Crystal & Method & Remark & Result \\
\hline
melt-quenched amorphous Si$_{0.88}$Al$_{0.12}$O$_{1.36}$N$_{0.38}$ & an ML model of a learned potential & - & density 2.48 g/cm³ \\
largely disordered La$_{3}$Hf gate electrode on amorphous HfO$_{2}$, with 7 O/nm² at the interface & ML-r2SCAN meta-GGA & a learned potential made the glass & unrelaxed work of separation 3.46 J/m² \\